Rough figures, taken from calculations and perturbed at random

| Crystal | Symmetry | Case | Theory | ε(-/2-) − E_v [eV] |
|---|---|---|---|---|
| ordered Hf0.5Zr0.5O2 | Pc | substitutional Si impurity at the Hf site complexed with a vacant O site, ordered mixed crystal | approximate HSE06 | 4.65 |